Approximate values from a learned model for possibly hypothetical materials (not calculations):

Calculations on an In-on-P antisite defect (InP) in indium phosphide (InP) (space group P63mc, hexagonal) (in the growth that favours it most) with ML-r2SCAN with HSE06 band edges (remark: further charges may be stable) yield a formation energy with Fermi level in mid gap of 2.21 eV.
With ML-r2SCAN+rVV10, we obtain for a hexagonal Sr(0001)/tetragonal Si3Ge(110) [diamond structure (100)] stack (remark: this method failed a lab check) a work of separation of 2.02 J/m².
With ML-r2SCAN+rVV10 with HSE06 band edges, we obtain for Re(0001) bonded to NaCl(110) an electron barrier of 2.49 eV.
With ML-r²SCAN, we obtain for Y11Co4Al9 (space group Cmmm) a plasma frequency of 2.29 eV.